Within ML-r2SCAN, tetragonal Zr$_{18}$Ti$_3$Cu$_{10}$Ge$_2$ (zirconium titanium copper germanide) (I4/mmm) is found to have a density ρ of 7.05 g/cm³.